{"compound": "non-crystalline indium gallium zirconium oxide (Ga/(In+Ga+Zr) = 0.15, Zr/(In+Ga+Zr) = 0.13)", "method": "ML-r2SCAN", "remark": "a learned potential made the glass", "DC dielectric constant": 17}
{"compound": "non-crystalline La-Al-O (cation ratio La:Al = 82:18)", "method": "ML-r2SCAN", "remark": "a learned potential made the glass", "DC dielectric constant": 24}
{"compound": "non-crystalline zinc indium tin germanium oxide (In/(Zn+In+Sn+Ge) = 0.31, Sn/(Zn+In+Sn+Ge) = 0.29, Ge/(Zn+In+Sn+Ge) = 0.04)", "method": "ML-r2SCAN", "remark": "a learned potential made the glass", "DC dielectric constant": 15}
{"compound": "non-crystalline silicon barium oxide (Ba/(Si+Ba) = 0.43)", "method": "ML-r2SCAN", "remark": "a learned potential made the glass", "DC dielectric constant": 10}
{"compound": "non-crystalline aluminum tungsten titanium oxide (W/(Al+W+Ti) = 0.17, Ti/(Al+W+Ti) = 0.07)", "method": "ML-r2SCAN", "remark": "a learned potential made the glass", "DC dielectric constant": 10}
{"compound": "non-crystalline Ge–Sb–Se–S (63 at.% Ge, 11 at.% Sb, 8 at.% Se and 18 at.% S)", "method": "ML-r2SCAN", "remark": "a learned potential made the glass", "DC dielectric constant": 24}
{"compound": "amorphous Al69P14Sr11Fe6 oxide", "method": "ML-r2SCAN", "remark": "a learned potential made the glass", "DC dielectric constant": 8}
{"compound": "non-crystalline silicon lanthanum zirconium oxide (La/(Si+La+Zr) = 0.23, Zr/(Si+La+Zr) = 0.13)", "method": "ML-r2SCAN", "remark": "a learned potential made the glass", "DC dielectric constant": 10}